# Values estimated by a neural network

orthorhombic PrHf7 (Immm) / ML-r2SCAN / lowest plasma frequency: 2.17 eV
P4_2/mnm MgF2(100)/P-3m1 La2O2S(0001), coincidence cell 3 / ML-r2SCAN+rVV10 with HSE06 band edges / conduction offset (film less substrate): 1.19 eV
Immm RbO(001) covered by Pm-3m YZn(100) / ML-r2SCAN+rVV10 / shortest distance across: 3.58 Å
blue vitriol (CuSO4·5H2O), at 300 K / ML-r2SCAN+U / lattice thermal conductivity (c): 2.17 W/(m K)